Crystal & Space group & Functional & Result \\
\hline
Pd$_2$B on Si (110) & - & ML-DFT-r2SCAN & interfacial energy -0.06 J/m² \\
PbBi3 & Im-3m & ML-r2SCAN+rVV10 & bulk modulus 52 GPa \\